Within ML-r2SCAN+U, Al3Cr3Fe5Mo3O24 (space group C2/m) (at 300 K) is found to have a kL (no isotope scattering) of 12.1 W/m-K.
ordered SiPb3Se1.75S0.25 (space group P-3m1) was studied in ML-r2SCAN+rVV10, where its predicted band-gap energy equals 0.00 eV.
Within ML-r2SCAN+rVV10, the MoC (10−10)–Ni (111) interface (remark: this method failed a lab check) is found to have a separation work of 4.92 J m-2.
Within ML-r2SCAN+rVV10, the (10-11) surface of NaYCd2Te4 (space group P-3m1) is found to have a γ_surf of 0.48 J m-2.
SrCaYBiO6 (space group P-4n2) was studied in ML-DFT (r2SCAN), where its B0 equals 129 GPa.
Within an ML model of the study of adsorption in HSE06+D4 (starting from r2SCAN's structures), a Rh8Ca2Sb(51-1) slab (space group C2/m) is found to have an adsorption energy ΔE_H calculated with HSE06+D4 of -1.08 eV.
Within ML-r2SCAN+rVV10, a stack of two ZrAgP2Se6 monolayers (remark: this method failed a lab check) is found to have a work of adhesion (Wad) of 0.264 J m-2.
amorphous Hf–Al–Zr–O–N (30.2 at.% Hf, 6.2 at.% Al, 2.3 at.% Zr, 34.9 at.% O and 26.3 at.% N) was studied in ML-r2SCAN with HSE06's shift (remark: a learned potential made the glass; this method failed a lab check), where its predicted Tauc band gap equals 3.42 eV.
single-layer HfSe2 supported on Pd (110) was studied in ML-r2SCAN+rVV10, where its unrelaxed work of adhesion equals 1.41 J m-2.
amorphous As35S35Se30 was studied in ML-r2SCAN+rVV10 (remark: a learned potential made the glass), where its material density equals 3.65 g/cm^3.
Sc6FeIr5 (space group Immm) was studied in ML-DFT (r2SCAN), where its bare plasma frequency ωpl equals 3.59 eV.
Zr2Pd9Sb (space group P4/mmm) was studied in ML-r2SCAN, quasi-harmonic to first order, where its direction-averaged linear expansion coefficient αL(300 K) computed with the r2SCAN functional equals 11.9 ×10⁻⁶ K⁻¹.
a-Ba0.6La0.4O1.2/4H-SiC was studied in ML-r2SCAN with hybrid band edges (remark: a learned potential made the glass; this method failed a lab check), where its ΔEc (insulator relative to the semiconductor) equals -0.39 eV.
Within ML-r2SCAN with HSE06 band edges, Ta5Si3 on N-terminated diamond(001) (remark: this method failed a lab check) is found to have a φBn of 3.38 eV.
a-Ba0.8Sc0.2O1.1/4H-SiC was studied in ML-r2SCAN with hybrid band edges (remark: a learned potential made the glass; this method failed a lab check), where its ΔEc (insulator relative to the semiconductor) equals -0.23 eV.
Within ML-r2SCAN with HSE06 band edges, Co on Ga's site in SrGa2Si2O8 (space group C2/c) (in the growth that favours it most) (remark: further charges may be stable) is found to have a ΔHf (EF = E_VBM + Eg/2) of 0.80 eV.